Task: estimate the ML-PBE0 result for Ra2LuNbO6 (Fm-3m) (remark: without LO-TO splitting).
Answer: top zone-centre optical mode 790 cm-1

Task: estimate the ML-r2SCAN+rVV10 result for Al2SiO5(101) with a Pt(001) overlayer (remark: this method failed a lab check).
Answer: ideal work of separation 0.94 J/m^2

Q: What does ML-r2SCAN+rVV10 give for WN(10-10) on BaAgAs(10-10) (P-62m) (remark: this method failed a lab check)?
A: The ideal work of separation is 1.12 J/m^2.

Task: estimate the ML-r2SCAN+rVV10 result for Pm-3m KZnF3(110) on P41212 SiO2(100) (remark: this method failed a lab check).
Answer: ideal work of separation 2.35 J/m^2

Q: What does ML-hybrid DFT (HSE06) give for amorphous Si81Sr11Sc8 oxide (remark: a learned potential made the glass)?
A: The estimated E_g (with band tails) is 5.68 eV.

Task: estimate the ML-DFT (r2SCAN) result for the (001) surface of Hf3AlN (Cmcm).
Answer: E_surf 2.17 J/m^2

Q: What does ML-DFT (r2SCAN) give for amorphous 88SiO2-12SrO (mol%) (remark: a learned potential made the glass)?
A: The static k value is 5.09.

Task: estimate the ML-DFT (r2SCAN) result for an YPt3/GaP(110) Schottky contact.
Answer: interfacial energy 0.24 J/m^2